# Machine-learning estimates

ML-r²SCAN predicts that Ba1 Co1 S5 Y2 (I4/mcm, no. 140) (for T = 300 K) has an isotopically pure lattice thermal conductivity of 1.53 W/(m K).

ML-HSE predicts that CdZrF6 (R-3) has an electronic permittivity of 2.10.